Task: estimate the ML-hybrid DFT (HSE06) result for orthorhombic Al₅Ga₁₀TcN₁₅O in No. 63.
Answer: predicted direct band gap with SOC 1.8 eV

Task: estimate the ML-DFT (r2SCAN) result for trigonal ZrMo₃O₈ in No. 164.
Answer: predicted direct band gap with SOC 1.1 eV

Q: What does ML-hybrid DFT (HSE06) give for La13Gd3O24 in P1?
A: The predicted direct band gap with SOC is 5.0 eV.

Task: estimate the ML-r²SCAN+rVV10 result for AsCeAuSe3 in Cmcm.
Answer: predicted direct band gap with SOC 0.5 eV